{"compound": "Eu2FeI2Cl7", "space_group": "P2_1/m", "method": "ML-r2SCAN+rVV10", "largest atomic moment [μB]": 6}